Approximate values from a learned model (not calculations)

Within ML-DFT (r2SCAN), the (001) face of Ti2MoSb (space group #123) is found to have a surface energy per unit area of 1.20 J m-2.

Within ML-DFT (r2SCAN), the (0001) face of CaMgBe4P4 (space group #164) is found to have a surface energy per unit area of 0.60 J m-2.

Within ML-DFT (PBEsol), the (0001) surface of Zr5GaAl3 (space group P63/mcm) is found to have a surface energy per unit area of 1.96 J m-2.

Within ML-DFT (r2SCAN), the (110) face of Ag3VO4 (space group #121) is found to have a surface energy per unit area of 0.46 J m-2.

The (100) face of Cu2GaBS4 (space group #82) was studied in ML-DFT (r2SCAN), where its surface energy per unit area equals 0.82 J m-2.

The (310) face of SiS2 (space group #122) was studied in ML-r2SCAN+rVV10, where its surface energy per unit area equals 0.83 J m-2.

Within ML-r2SCAN+rVV10, the (111) face of Ge(SO3)2 (space group #205) is found to have a surface energy per unit area of 0.78 J m-2.

The (0001) face of Ce2HfNi7Rh14Se33 (space group #160) was studied in ML-DFT (r2SCAN), where its surface energy per unit area equals 0.60 J m-2.

Within ML-DFT (r2SCAN), the (010) face of La2(CN2)NI (space group #65) is found to have a surface energy per unit area of 0.46 J m-2.

The (100) face of Fe3Se4 (space group #2) was studied in ML-DFT (r2SCAN), where its surface energy per unit area equals 0.18 J m-2.

Within ML-DFT (PBEsol), the (0001) face of Ba3AgN (space group #194) is found to have a surface energy per unit area of 0.34 J m-2.

The (123) face of Pt6Nb5As (space group #71) was studied in ML-DFT (r2SCAN), where its surface energy per unit area equals 1.88 J m-2.

The (010) face of Ti9InSbN8 (space group #65) was studied in ML-DFT (r2SCAN), where its surface energy per unit area equals 0.28 J m-2.

The (001) surface of Li2SnO3 (space group Cc) was studied in ML-DFT (r2SCAN), where its surface energy per unit area equals 0.97 J m-2.

Within ML-DFT (r2SCAN), the (100) face of Sc4GeCSb (space group #63) is found to have a surface energy per unit area of 1.03 J m-2.

The (221) face of Nb3Al2 (space group #127) was studied in ML-DFT (r2SCAN), where its surface energy per unit area equals 2.49 J m-2.

Within ML-DFT (r2SCAN), the (101) surface of NaAlB14 (space group Imma) is found to have a surface energy per unit area of 2.31 J m-2.

Within ML-DFT (r2SCAN), the (02-27) face of Fr2NaAlF6 (space group #166) is found to have a surface energy per unit area of 0.34 J m-2.

Within ML-r2SCAN+rVV10, the (101) surface of RbNbO3 (space group P42/nmc) is found to have a surface energy per unit area of 0.74 J m-2.

The (100) surface of HgCl2 (space group Fd-3m) was studied in ML-DFT (r2SCAN), where its surface energy per unit area equals 0.10 J m-2.

Within ML-r2SCAN+rVV10, the (110) face of Cd2AsBr (space group #122) is found to have a surface energy per unit area of 0.38 J m-2.

The (101) face of K4YAc3O8 (space group #6) was studied in ML-DFT (r2SCAN), where its surface energy per unit area equals 0.56 J m-2.

The (001) surface of Ga2SiS5 (space group P21) was studied in ML-r2SCAN+rVV10, where its surface energy per unit area equals 0.26 J m-2.

Within ML-DFT (PBEsol), the (20-3) surface of Ca2LaCu6Si6 (space group Cm) is found to have a surface energy per unit area of 1.25 J m-2.

The (100) surface of YScF6 (space group Fm-3m) was studied in ML-r2SCAN+rVV10, where its surface energy per unit area equals 0.63 J m-2.

Within ML-DFT (PBEsol), the (101) face of TbPtGa (space group #62) is found to have a surface energy per unit area of 1.26 J m-2.

Within ML-DFT (r2SCAN), the (111) surface of CaPbO3 (space group P-1) is found to have a surface energy per unit area of 0.77 J m-2.

Within ML-DFT (r2SCAN), the (110) face of Mg26ZnS27 (space group #216) is found to have a surface energy per unit area of 0.68 J m-2.

Within ML-DFT (r2SCAN), the (031) surface of NiCu14Si (space group Amm2) is found to have a surface energy per unit area of 1.61 J m-2.

Within ML-r2SCAN+rVV10, the (010) face of In5Ge5Si5AsP4 (space group #13) is found to have a surface energy per unit area of 1.02 J m-2.

The (111) face of LaGdZn2As2O2 (space group #99) was studied in ML-r2SCAN+rVV10, where its surface energy per unit area equals 0.97 J m-2.

The (102) surface of Ta20Os7Au3 (space group Amm2) was studied in ML-DFT (r2SCAN), where its surface energy per unit area equals 2.96 J m-2.